- amorphous Si0.6Ru0.4O2 on 4H-SiC: ML-r2SCAN with hybrid band edges (remark: a learned potential made the glass; this method failed a lab check) conduction band step from 4H-SiC to Si0.6Ru0.4O2 0.78 eV
- NbAuF6 in P-1, (101) surface, from the bulk band edges: ML-HSE06 E_vac − E_VBM 8.38 eV